Output of a DFT surrogate (not first-principles results).

With ML-HSE06 hybrid DFT, we obtain for Ge vacancy in Sn3GeAs4S4 (Pnna) (remark: further charges may be stable) a transition level above valence band (0/-1) of 0.44 eV.
Calculations on a W_Ta center in monoclinic tantala (Ta2O5) (C2/c) with ML-r2SCAN with HSE06 band edges (remark: further charges may be stable) yield a transition level above valence band (0/-1) of 4.05 eV.